Properties predicted by machine learning for known or invented materials (not calculations).

Sb2TeSe2 in C2/m | ML-r2SCAN+rVV10 | shear elastic modulus: 14 GPa
InGa2FeO6 in P21/m | ML-DFT-r2SCAN | static dielectric constant κ: 14
CuMg₂O₃ in P2₁/c, Mg_Cu, at the defect's most favorable μ limit | ML-r2SCAN with HSE06 band edges (remark: further charges may be stable) | formation energy for EF in the middle of the band gap: 0.9 eV
La₂O₃-Ta₂O₅-Al₂O₃-Sc₂O₃ glass (28 mol% Ta₂O₅, 20 mol% Al₂O₃ and 9 mol% Sc₂O₃, balance La₂O₃) | ML-r2SCAN with HSE06's shift (remark: a learned potential made the glass; this method failed a lab check) | predicted Tauc optical gap: 5.2 eV
(100)-oriented Sb₄SiSe₈ surface in F4̄3m | ML-r2SCAN+rVV10 | valence band maximum below the vacuum level: 5.1 eV
Ta₃Zr on top of amorphous HfO₂ | ML-DFT-r2SCAN (remark: a learned potential made the glass; this method failed a lab check) | gate electrode EWF: 3.6 eV
B₂O₃-Ga₂O₃-Al₂O₃-ZrO₂ glass (40.4 mol% Ga₂O₃, 9.6 mol% Al₂O₃ and 7.7 mol% ZrO₂, balance B₂O₃) | ML-r2SCAN+rVV10 (remark: a learned potential made the glass) | formation energy relative to the pure elements: -2.4 eV/atom
LaY₂Pt₃Sb₃ in P3m1, evaluated at temperature T = 300 K | ML-DFT-r2SCAN | kL (no isotope scattering): 2.0 W m-1 K-1
Sr₈Mg₃Si₁₂ in Cmm2 | ML-DFT-r2SCAN | ΔEf: -0.4 eV/atom
monoclinic Ta₂Se₃(101̄) with a cubic MgAg(111) overlayer | ML-r2SCAN+rVV10 (remark: this method failed a lab check) | W_sep: 0.9 J/m2
Co₆RuAs₄ in P6̄m2 | ML-DFT-r2SCAN | plasma frequency ωp: 2.0 eV
crystalline Cu₃MoN₄ on top of amorphous SiO₂ | ML-DFT-r2SCAN (remark: a learned potential made the glass) | unrelaxed work of adhesion: 0.9 J/m2
BaPdS₂ in Cmcm, Baᵢ, at the defect's most favorable μ limit | ML-r2SCAN+rVV10 with HSE06 band edges (remark: further charges may be stable) | formation energy for EF in the middle of the band gap: 2.8 eV
tetragonal Ba₂ZrS₄(001) with a cubic Ta(100) overlayer | ML-r2SCAN+rVV10 (remark: this method failed a lab check) | W_sep: 1.5 J/m2
Re(0001)–LiGaO₂(100) interface | ML-r2SCAN+rVV10 (remark: this method failed a lab check) | W_sep: 2.2 J/m2
Re on Ge(100) | ML-r2SCAN with HSE06 band edges (remark: this method failed a lab check) | φBn: 0.6 eV
Ac₄Ir₂Cl in R3̄m | ML-DFT-r2SCAN | bulk modulus B0: 36 GPa
junction between InGaAs (62.5% In) and InGaP (43.75% In) on a (001) In₀.₂₅Ga₀.₇₅As substrate | ML-HSE06 with spin–orbit coupling (remark: this method failed a lab check) | CBO (In₀.₄₃₇₅Ga₀.₅₆₂₅P relative to In₀.₆₂₅Ga₀.₃₇₅As): 0.6 eV
Ni₂Be₂Ga in I4/mmm | ML-DFT-r2SCAN | bulk modulus B0: 170 GPa
AgTi4(AsO4)6 in P-1 | ML-DFT-HSE06 | predicted Eg: 1.9 eV
ordered Ga₀.₈₇₅Al₀.₁₂₅As in F4̄3m, neutral V_Al, Al-rich regime | ML-DFT-r2SCAN | defect formation enthalpy ΔHf: 4.2 eV
(100)-oriented Mg₁₅PbHfO₃(SeO₃)₁₅ surface in P1 | ML-DFT-PBEsol | surface energy: 0.4 J/m2
Zn₃Ni₈Pd₄Pt₉ in Cmme | ML-DFT-r2SCAN | plasma frequency ωp: 4.3 eV
PtAs2 in Pnnm, (100) surface | ML-DFT-r2SCAN | work function Φ: 5.1 eV
P-3m1 SiTe2(0001) on Pnma ThSe2(001) | ML-r2SCAN+rVV10 with HSE06 band edges (remark: this method failed a lab check) | φBn: 1.0 eV
amorphous La45Co42Zr13 oxide | ML-r2SCAN+rVV10 (remark: a learned potential made the glass) | formation energy relative to the pure elements: -3.0 eV/atom
(312)-oriented SnIr₄ surface in I4/m | ML-DFT-r2SCAN | surface energy: 1.9 J/m2
Ga₂O₃-B₂O₃-Ta₂O₅ glass (35 mol% B₂O₃ and 23 mol% Ta₂O₅, balance Ga₂O₃) | ML-r2SCAN with HSE06's shift (remark: a learned potential made the glass; this method failed a lab check) | predicted Tauc optical gap: 5.1 eV
As₁₆Ge₄S₄₂Se₃₈ glass | ML-DFT-HSE06 (remark: a learned potential made the glass) | predicted electronic band gap ignoring tail states: 2.5 eV
Nb₄ZnSi in P4/mcc | ML-DFT-r2SCAN | shear elastic modulus: 106 GPa
GaIr on top of amorphous SiO₂ | ML-DFT-r2SCAN (remark: a learned potential made the glass) | unrelaxed work of adhesion: 0.2 J/m2
Zn5O4(OH)F in P-3m1 | ML-DFT-HSE06 | predicted Eg: 2.9 eV